| Crystal | Functional | Remark | φBn [eV] |
|---|---|---|---|
| WN (0001) on AgScO2 (0001) | ML-r2SCAN+rVV10 with HSE06 band edges | this method failed a lab check | 3.0 |
| Pm-3m ZrIr3(111) on Fm-3m Mg2Sn(111) | ML-r2SCAN+rVV10 with HSE06 band edges | this method failed a lab check | -0.1 |
| I4/mmm Gd2BiO2(101) on Fm-3m ZrO2(111) | ML-r2SCAN+rVV10 with HSE06 band edges | this method failed a lab check; 4f levels left out | 0.6 |
| YPt3 (100) on hexagonal CdSe (11-20) | ML-r2SCAN+rVV10 with HSE06 band edges | this method failed a lab check | -0.1 |
| Ta3Al2C (100) on Te (10-10) | ML-r2SCAN+rVV10 with HSE06 band edges | this method failed a lab check | 0.4 |
| V3B2 (100) on KSmS2 (10-14) | ML-r2SCAN+rVV10 with HSE06 band edges | this method failed a lab check; 4f levels left out | 0.4 |
| Pa-3 PdAs2(100) on R-3m RbLuSe2(0001) | ML-r2SCAN+rVV10 with HSE06 band edges | this method failed a lab check | 2.7 |
| ScPt (110) on La2Zr2O7 (110) | ML-r2SCAN+rVV10 with HSE06 band edges | this method failed a lab check | 1.4 |
| AuZn (100) on Cu3VSe4 (100), lattice match 2 | ML-r2SCAN+rVV10 with HSE06 band edges | this method failed a lab check | 0.5 |
| Im-3m Ta(110) on Fm-3m ThO2(110), fit 2 | ML-r2SCAN+rVV10 with HSE06 band edges | this method failed a lab check | 1.5 |
| Ta2C (01-11) on SiC2N4 (100), lattice match 2 | ML-r2SCAN+rVV10 with HSE06 band edges | this method failed a lab check | 3.2 |
| Cmmm Ta5B6(010) on R-3m Ba3P2O8(0001) | ML-r2SCAN+rVV10 with HSE06 band edges | this method failed a lab check | 3.5 |